Source of all values: a machine-learned model estimating the named method's output, not calculations or measurements. Some random noise has been added.

The table lists the estimated HSE06 binding energy (cost of moving the two defects far apart, all species neutral) for substitutional Ga on the In site and N on the P sublattice in adjacent positions in the zinc-blende InP lattice as about 0.10 eV.
What does estimated HSE06 give for the pairwise binding energy of W on the N sublattice and Y on the Si sublattice on neighbouring sites in orthorhombic Si2N2O (remark: all defects neutral)? about 2.23 eV.
According to estimated HSE06, the pairwise binding energy for an interstitial W atom captured by an empty Zn lattice site in zinc-blende ZnTe (remark: all defects neutral) equals 3.4 eV.
Property: binding energy; system: a complex of the Li_In substitutional defect and an empty In lattice site at nearest-neighbour separation in bixbyite In2O3 (remark: all defects neutral); estimated HSE06 value: 1.3 eV.
The estimated HSE06 result for the pairwise binding energy of the nearest-neighbour pair of a single C atom replacing Cd and an extra N atom between lattice sites in zinc-blende CdTe (remark: all defects neutral) is about 4.0 eV.
The neutral-pair binding energy obtained with estimated HSE06 for an interstitial B atom and F substituting for Sb side by side in zinc-blende GaSb is 3.28 eV.
The estimated HSE06 functional places the binding energy (drop in energy from two distant neutral defects to one neutral pair) for ZnS with C on the S sublattice sitting right next to a single B interstitial at about 5.62 eV.
This section concerns monolayer MoS2 containing an extra B atom on the monolayer and Cl at a site normally held by S as nearest neighbours, whose defect binding energy (pair and separate parts all uncharged, positive means bound) in estimated HSE06 is 3.1 eV.
Q: What is the estimated HSE06 binding energy (neutral pair relative to its separate neutral parts, positive if bound) for one Au atom in place of a host Al atom paired with the V_O defect at nearest-neighbour distance in Al2O3 (C2/m)? A: 5.3 eV.
Estimated HSE06 predicts the neutral binding energy (referenced to the two isolated neutral defects, positive if pairing is favoured) for an extra Nb atom between lattice sites in the first coordination shell of the H_i defect in TiO2 (I41/amd) to be 0.2 eV.
As for rutile GeO2 containing an extra B atom between lattice sites and N at an interstitial site as nearest neighbours, the pairing energy (isolated neutral defects minus neutral pair, positive if bound) with estimated HSE06 comes out at 3.8 eV.
With the estimated HSE06 functional, the neutral-pair binding energy for Pd occupying one B site next to the Nb_i defect in cubic BN works out to 2.6 eV.
At the estimated HSE06 level, the defect binding energy (pair and separate parts all uncharged, positive means bound) for a pair of adjacent defects in SrTiO3 (I4/mcm) comprising Cl at an interstitial site and Ge substituting for Sr is 4.8 eV.
The short answer is that the estimated HSE06 defect-pair binding energy (all species neutral, positive for attraction) for the nearest-neighbour pair of one B atom in an interstitial position and B at an interstitial site in SrTiO3 is -0.24 eV.
In this work, the association energy (energy released on pairing, with all species neutral) for Ru substituting for Zn adjacent to one Zr atom in place of a host Zn atom in ZnS (F-43m) at the estimated HSE06 level is 2.33 eV.
For the P_Cd substitutional defect and interstitial Ni on neighbouring sites in CdTe (F-43m), we find the estimated HSE06 association energy (energy released on pairing, with all species neutral) to be 1.8 eV.
Estimated HSE06 predicts the neutral-state binding energy for the Cu interstitial as a nearest neighbour of the Co interstitial in bulk 2H-WSe2 to be about 0.1 eV.
